Compound	Space group	Method	RPBE-calculated hydrogen adsorption energy ΔE_H* [eV]
Ga2 Li1 Pb6 Sb16 Zn1(1 0 0) surface	F-43m, #216	ML-RPBE	0.04
L21 Rh2TiSn(1 1 0) surface	-	ML-RPBE	-0.43